Estimates, from a fitted model

# ML-estimated optical dielectric constant; ML-estimated formation enthalpy [eV/atom]
TbFeSe3, 11.5 -1.24
Ba4Ge3O10, 3.12 -2.70
LuBr3, 3.45 -2.12
B0.22Y0.78VSe4, 8.5 -1.06
MnCr2Se4, 9.4 -0.76
LiAl2SbO5, 3.28 -2.69
Cu2ZnSn0.87Si0.13Se4, 8.6 -0.49
Ce0.8La0.2N, 10.2 -1.73
Ge2Sn3Br10, 5.4 -0.76
YbSrZr4N7, 7.6 -1.80
Al2PtS4, 6.4 -1.09
Pb1.83Fe0.07Nb1.93O6.39, 5.8 -2.31
Ba2VFeI4O20, 3.85 -1.22
RbF0.9Cl0.1, 1.97 -2.80
K3DyP2O8, 2.63 -2.94
Al0.59Tl0.41N, 6.0 -0.63
SZrO4, 3.33 -2.53
Sr3MgP2O9, 2.88 -3.25
NiVCr3O8, 5.0 -2.20
HHfN, 7.2 -1.30
Li4MgBr6, 3.06 -1.83
Ta2NiO5, 5.5 -2.59
CaTi4Tl3O12, 6.0 -2.65
Ag2TeMo3O12, 5.00 -1.55
Al0.68Ga0.32N, 4.40 -1.36
Cs3CaBr5, 2.69 -2.23
CrHLi3O4 [P21/m], 3.31 -2.07
KScW2O8, 3.43 -2.63
Lu2Se3, 6.4 -2.02
CeFe4Si12, 24.3 -0.41
H2Sn, 5.7 0.20
BaGd2Co0.4Cu0.6O5 [Immm], 4.69 -3.04